Estimates, from a fitted model

# ML-estimated band gap [electron volts]; ML-estimated bulk modulus [GPa]; ML-estimated volume per atom [Å³]
Cu3PSe3.44S0.56 = 1.5, 74, 20.1
Cs3N = 1.0, 10.3, 43.8
KBi3O5 = 2.8, 32.3, 18.30
Sr2GdNbO6 = 4.0, 140, 14.25
RbGa3Hg5Se10 = 1.6, 29.3, 27.6
CrBr6 = 1.2, 9.3, 31.4
Cs2TeO3 = 4.1, 19.9, 25.9
Pnnm RuSb1.7Bi0.3 = 0.11, 111, 21.4
GdLuS3 = 2.3, 79, 22.3
Al0.59In0.41N = 3.2, 172, 12.20
CdReO3 = 0.62, 191, 11.85
P21 Fe0.04Zn1.96TeMoO7 = 3.9, 44.4, 14.23
Cu3Bi6Se10Br = 0.58, 40.7, 26.0
Sn0.8Mn0.2O2 = 3.0, 210, 11.35
AuBr3Hf2I8 = 1.5, 12.5, 37.0
P-42c GaSbSe4 = 1.7, 21.5, 28.2
O0.4S0.6Os2P2 = 1.1, 205, 14.58
Rb3Ga3Ge7Se20 = 2.3, 23.6, 27.9
Na2CdSi2Se6 = 2.7, 25.3, 26.3
Ca10Si16(B2O17)3 = 7.8, 114, 11.36
AlTl3Bi2S6 = 1.3, 29.8, 26.6
Mg2AlAgTe4 = 2.4, 41.9, 31.1
Na3BSb2 = 1.5, 18.9, 28.4
Cs2NaInCl5.98I0.02 = 4.7, 22.2, 29.3